hexagonal S4VW (P-6m2) / ML-r2SCAN+rVV10 / volume 18.0 Å³/atom
Hf2Al2Co3Cu2Si3 (Cmmm) / ML-r2SCAN / volume 13.4 Å³/atom
orthorhombic Mg3Na4 (Pmmm) / ML-vdW-DF3-opt2 / volume 28.8 Å³/atom
hexagonal GaPt3Si4 (P63/mmc) / ML-r2SCAN / volume 15.8 Å³/atom
Ba6Ga2As3 (Fddd) / ML-r2SCAN+rVV10 / volume 36.5 Å³/atom
triclinic Li4SnTi2 (P1) / ML-r2SCAN+rVV10 / volume 17.5 Å³/atom
triclinic BGeMnO5 (P-1) / ML-r2SCAN+U / volume 9.54 Å³/atom
tetragonal Ca2Ge4Ir3Zn (P-4m2) / ML-r2SCAN / volume 18.1 Å³/atom